ordered Mg0.25Hg0.25Zn0.5S [I-42m], sulfur monovacancy, in the growth that favours it most by ML-r2SCAN+rVV10 with HSE06 band edges (remark: further charges may be stable) -> formation energy with Fermi level in mid gap 2.09 eV
Mg3TiO5 [Pbam], platinum-on-magnesium substitution, in the growth that favours it most by ML-r2SCAN with HSE06 band edges (remark: further charges may be stable) -> formation energy with Fermi level in mid gap 0.87 eV
Ca2Si [Pnma], Li on Ca's site, in the growth that favours it most by ML-r2SCAN with HSE06 band edges (remark: further charges may be stable) -> formation energy with Fermi level in mid gap 0.36 eV
SrGaTaO5 [C2/c], Na on Sr's site, in the growth that favours it most by ML-r2SCAN with HSE06 band edges (remark: further charges may be stable) -> formation energy with Fermi level in mid gap 0.42 eV